Machine-learning estimates, not calculations

m-HfO2, (Na_Hf + Y_Hf) complex
functional: estimated HSE06 hybrid DFT
remark: shallow levels aren't counted
(2−/4−) thermodynamic transition level above the valence band edge: 2.02 eV

tetragonal ZrO2, diffusion of the C_O-V_O complex, q=0
functional: estimated HSE06 hybrid DFT
migration barrier: 1.49 eV

romarchite (SnO), (Sn_O + Cu_i) complex
functional: estimated HSE06 hybrid DFT
Eb for Sn_O^0 + Cu_i^+ → (Sn_O–Cu_i)^+ (energy released on pairing): 0.4 eV

4H-SiC, (N_Si + Na_i) complex
functional: ML-predicted HSE06 hybrid DFT
Eb for neutral defects (energy released on pairing): 2.15 eV

alpha-GaN, (Si_Ga + Ni_i) complex
functional: ML-estimated HSE06 hybrid DFT
Eb for Si_Ga^+ + Ni_i^0 → (Si_Ga–Ni_i)^+ (energy released on pairing): 0.05 eV

alpha-quartz SiO2 (P3221), interstitial Cu next to interstitial K
functional: ML-estimated HSE06 hybrid DFT
Eb for Cu_i^- + K_i^- → (Cu_i–K_i)^2- (energy released on pairing): 0.01 eV

2H-AlN, (Be_Al + Cr_i) complex
functional: surrogate HSE06 hybrid DFT
remark: shallow levels aren't counted
(+/0) thermodynamic transition level below the conduction band edge: 2.84 eV

β-Ga2O3 (C2/m), (P_Ga + H_i) complex
functional: estimated HSE06 hybrid DFT
Eb for neutral defects (energy released on pairing): 0.85 eV

zinc-blende GaP (F-43m), (In_Ga + O_P) complex
functional: estimated HSE06 hybrid DFT
Eb for In_Ga^0 + O_P^+ → (In_Ga–O_P)^+ (energy released on pairing): 0.37 eV

ZnGaInO4 (P2/m), (Be_Ga + O_i) complex, an ordered alloy
functional: surrogate HSE06 hybrid DFT
Eb for Be_Ga^0 + O_i^+ → (Be_Ga–O_i)^+ (energy released on pairing): 1.17 eV